All results below come from a machine-learned surrogate that estimates what the named method would give; none is a calculation or measurement. Some random noise has been added.

When Fe(110) on Pt-ended delafossite-type PtCoO2(0001) with C at an areal density of 14.6 nm^-2 trapped beneath the film (remark: not checked against measurements) is treated with ML-predicted r2SCAN, the impurity-modified work of separation is 3.77 J/m².
With the ML-predicted r2SCAN functional, the work of separation after relaxation for the Mo(110)/La2SiO5(-101) (X1 oxyorthosilicate structure) interface with a sheet density of 3.5e14 F atoms per cm² (remark: not checked against measurements) works out to 0.8 J/m².
Within ML-predicted r2SCAN, the interfacial work of separation for a film of Co(0001) on Sn-ended SrSnO3(010) (orthorhombic perovskite structure) with N at an areal density of 4.1 nm^-2 at the interface (remark: not checked against measurements) comes to about 1.23 J/m2.
Density functional theory with ML-predicted r2SCAN puts the work of adhesion (energy per area to part the interface into relaxed surfaces, leaving the impurity where the energy is lower) for the Sn(100)/C49-type HfSi2(111) stack with 3.5 atoms/nm² of S between the layers (remark: not checked against measurements) at about 0.6 J/m².
For the relaxed work of adhesion of Sb(0001) on rock salt-type NaCl(001) with 1.1e15 Cl atoms per square centimetre trapped beneath the film (remark: this method failed a lab check: a work of adhesion's change between two substrates), ML-predicted r2SCAN+rVV10 yields 0.4 J/m2.
The ML-predicted r2SCAN+rVV10 result for the relaxed work of separation of YAlO3(100) (orthorhombic perovskite structure) coated with RuAl(110), with 2.6e14 C atoms per square centimetre at the boundary (remark: this method failed a lab check: a work of adhesion's change between two substrates) is 1.7 J/m2.
The table lists the ML-predicted r2SCAN+rVV10 relaxed separation work (lower of the values for leaving the impurity on the film or on the substrate) for the Sb(0001)/wurtzite-type GaN(11-20) stack with 12.3 atoms of O per square nanometre between the layers (remark: this method failed its lab check) as 0.5 J/m2.
System: an overlayer of Pb(111) on Zr-ended 211 MAX-type Zr2SnC(0001) with 13.1 atoms of N per square nanometre at the buried interface (remark: this method has passed no lab check, and failed one on pairs that react); functional: ML-predicted r2SCAN+rVV10; impurity-modified work of separation: about 1.44 J/m2.
The table lists the ML-predicted r2SCAN+rVV10 relaxed work of separation (cost per unit area of detaching the film, with the impurity on the more favourable face) for an interface holding H at an areal density of 6.0 nm^-2 between Nb(110) and rock salt-type LiF(110) (remark: this method failed a lab check: a work of adhesion's change between two substrates) as 0.33 J/m2.
For a layer of In(101) on a substrate of C49-type ZrSi2(001) with 5.5 atoms/nm² of B sandwiched between them (remark: not checked against measurements), we find the ML-predicted r2SCAN interfacial work of separation to be 0.90 J/m2.
Checked the ML-predicted r2SCAN+rVV10 relaxed adhesion energy (work per area to split the interface, minimized over which surface keeps the impurity) for TiN(001) on CaF2(110) (fluorite structure) with 6.0 N atoms per square nanometre trapped beneath the film (remark: this method failed a lab check: a work of adhesion's change between two substrates) and got 0.7 J/m2.
If ML-predicted r2SCAN+rVV10 is used for In(101) bonded to HfN(001) (rock salt structure) with S at an areal density of 8.9 nm^-2 in between (remark: this method has passed no lab check, and failed one on pairs that react), the resulting work of separation after relaxation is 1.90 J/m2.
ML-predicted r2SCAN+rVV10 predicts the interfacial work of separation (both surfaces relaxed, impurity retained by the one that binds it more strongly) for an overlayer of Ti(0001) on β-YF3-type YF3(001) with C at 0.58 monolayer coverage at the buried interface (remark: this method failed a lab check: a work of adhesion's change between two substrates) to be 1.56 J/m2.
When the interface between Rh(111) and LiF(110) (rock salt structure) containing 9.0 atoms/nm² of F (remark: this method failed a lab check: a work of adhesion's change between two substrates) is treated with ML-predicted r2SCAN+rVV10, the work of adhesion (energy per area to part the interface into relaxed surfaces, leaving the impurity where the energy is lower) is 1.0 J/m2.
Question: For Co(0001) on B-type pentoxide-type Ta2O5(100) with 12.5 B atoms per square nanometre between them (remark: not checked against measurements), what is the work of separation (relaxed separated slabs minus the joined interface, per unit area, with the impurity on its preferred side) in ML-predicted r2SCAN? Answer: about 1.0 J/m².
Q: What is the ML-predicted r2SCAN relaxed interfacial work of separation for the interface between Pt(111) and tetragonal zirconia-type HfO2(101) containing a sheet density of 4.5e14 F atoms per cm² (remark: not checked against measurements)? A: about 1.1 J/m².
